1. Pb3(SbO4)2 (C2/c, no. 15): ML-DFT (r2SCAN) refractive index anisotropy (Δn) 0.058
2. Ca3Si2S7 (Ima2, no. 46): ML-hybrid DFT (HSE06) refractive index anisotropy (Δn) 0.027
3. HfTi9Cu6O26 (P-6m2, no. 187): ML-r2SCANh, of the electrons alone, at long wavelengths refractive index anisotropy (Δn) 0.066
4. SnGe5Si (R3, no. 146): ML-r2SCANh, of the electrons alone, at long wavelengths refractive index anisotropy (Δn) 0.024